Machine-learning estimates, not calculations

{"compound": "YPd₃ (100) [Pm3̄m]/PrOI (001) [P4/nmm] interface", "method": "ML-r2SCAN+rVV10", "remark": "this method failed a lab check: work of separation", "work of separation per unit area [J/m2]": 0.72}
{"compound": "Na(110) on CeO2(111) (fluorite structure)", "method": "ML-r2SCAN+rVV10", "remark": "this method failed a lab check: a work of adhesion's change between two substrates", "interface separation energy [J/m2]": 1.24}